Approximate values: calculated results with some random noise added.

If you need the vacancy–solute binding energy (positive values indicate attraction) for the rhenium–vacancy pair moving on the iridium sublattice in fcc Ir, approximate DFT-r2SCAN gives 0.0 eV.
[approximate DFT-HSE06] The CBO (In0.25Ga0.75As relative to GaAs) for the interface of In0.25Ga0.75As on GaAs(001) is about -0.3 eV.
The approximate dielectric-dependent hybrid + spin-orbit coupling CBO (Sr0.5Pb0.5SnO3 relative to Ba0.5Pb0.5Hf0.75Sn0.25O3) for the Ba0.5Pb0.5Hf0.75Sn0.25O3/Sr0.5Pb0.5SnO3 heterojunction on NdScO3(001) (remark: this method failed a lab check: barrier for electrons) is about -0.81 eV.
Property: VBO (Sb2Te3 relative to WS2); system: WS2/Sb2Te3 bilayer (remark: this method failed a lab check: barrier for holes); approximate r2SCAN+rVV10 with HSE06 band edges value: 0.6 eV.
The approximate r2SCAN+rVV10 with HSE06 band edges data give the CBO (MgSiAs2 relative to Nd2S3) for I-42d MgSiAs2(110) on Pnma Nd2S3(100) (remark: 4f levels left out) as about 1.1 eV.
